Output of a DFT surrogate for known or invented materials (not calculations)

With ML-r2SCAN+rVV10, we obtain for ordered BaSe<sub>0.5</sub>S<sub>0.5</sub> in #99 an elastic modulus c<sub>11</sub> of 72 GPa. Calculations on Zr<sub>6</sub>RhSn in #148 with ML-r²SCAN yield an elastic modulus c<sub>11</sub> of 163 GPa. Calculations on BaCa3Al8 in P3m1 with ML-r²SCAN yield an elastic modulus c<sub>11</sub> of 109 GPa. With ML-r²SCAN, we obtain for Ba<sub>4</sub>Al<sub>7</sub>GaO<sub>16</sub> in #9 an elastic modulus c<sub>11</sub> of 143 GPa.